TiN/Si(001) stack, with interfacial Te by ML-r²SCAN => interfacial energy γ 1.81 J/m2